Estimates from a network trained on simulations for materials that may not exist.

We ran ML-r2SCAN on Cu2Au6Sn [C2/m] and found that its bare plasma frequency ω_pl is 6.65 eV. When the (112) facet of ZrTa2Ti2PdRh2 [No. 47] is calculated with ML-r2SCAN, the surface energy is 2.11 J m⁻².